Estimates from a network trained on simulations for materials that may not exist (not simulated directly).

ML-r²SCAN run on Sc2MnSe4 in C2/m finished: average electron effective mass = 0.76 m_0
ML-r2SCAN+rVV10 run on ordered Cs0.25K0.75I in Cmmm finished: average electron effective mass = 0.35 m_0
ML-r2SCAN+rVV10 run on C3H12Na2N6O7S in C2/c finished: average electron effective mass = 0.87 m_0
ML-r2SCAN+rVV10 run on BeAu2SiTe4 in I-4 finished: average electron effective mass = 0.148 m_0
ML-r2SCAN+U+rVV10 run on CsTlMnCl4 in P21/m finished: average electron effective mass = 1.11 m_0
ML-r2SCAN+rVV10 run on Rb3TaTe4 in I-43m finished: average electron effective mass = 0.85 m_0
ML-HSE06 with spin-orbit coupling where it matters run on LiAsSe2 in P41212, carriers: electrons finished: average electron effective mass = 0.47 m_0
ML-r²SCAN run on CdPdO3 in P63mc finished: average electron effective mass = 1.41 m_0
ML-r2SCAN+rVV10 run on C12H15NO5S in P21 finished: average electron effective mass = 6.5 m_0
ML-r²SCAN run on BiLa5P2BrO12 in P-1 finished: average electron effective mass = 3.4 m_0
ML-r²SCAN run on Sb2S3 in R-3c finished: average electron effective mass = 0.45 m_0
ML-HSE06 with spin-orbit coupling where it matters, over all directions run on K2UW2O10 in Pnma finished: average electron effective mass = 9.9 m_0